Machine-learning estimates for materials that may not exist:

| compound | functional | remark | n(633 nm) |
|---|---|---|---|
| amorphous Al2O3-TeO2-SrO (molar ratio 66.7:23.3:10) | ML-r²SCAN with HSE06's shift | a learned potential made the glass; this method failed a lab check | 1.768 |
| amorphous Ba46Ti42Hf12 oxide | ML-r²SCAN with HSE06's shift | a learned potential made the glass; this method failed a lab check | 1.957 |
| amorphous ZnO-In2O3-GeO2 (molar ratio 68.2:13.6:18.2) | ML-r²SCAN with HSE06's shift | a learned potential made the glass; this method failed a lab check | 2.024 |
| amorphous Mo85Zn15 oxide | ML-r²SCAN with HSE06's shift | a learned potential made the glass; this method failed a lab check | 1.950 |
| amorphous Hf0.5La0.31Si0.19O0.74N0.74 | ML-r²SCAN with HSE06's shift | a learned potential made the glass; this method failed a lab check | 2.311 |
| amorphous H50W21C11Al18 at 2.166 g/cm³ | ML-r²SCAN with HSE06's shift | a learned potential made the glass; this method failed a lab check | 2.639 |
| amorphous Si0.6Li0.4O0.85N0.37 | ML-r²SCAN with HSE06's shift | a learned potential made the glass; this method failed a lab check | 1.664 |
| amorphous Ti35Hf34Al31 oxide | ML-r²SCAN with HSE06's shift | a learned potential made the glass; this method failed a lab check | 2.090 |
| amorphous ZnO-B2O3-P2O5 (molar ratio 93:4.8:2.1) | ML-r²SCAN with HSE06's shift | a learned potential made the glass; this method failed a lab check | 1.948 |
| amorphous N oxynitride with 50% N | ML-r²SCAN with HSE06's shift | a learned potential made the glass; this method failed a lab check | 1.730 |
| amorphous Sc2O3-Y2O3-HfO2 (molar ratio 32.8:31.1:36.1) | ML-r²SCAN with HSE06's shift | a learned potential made the glass; this method failed a lab check | 2.052 |
| amorphous C58H30Si12 (density 2.080 g/cm³) | ML-r²SCAN with HSE06's shift | a learned potential made the glass; this method failed a lab check | 2.432 |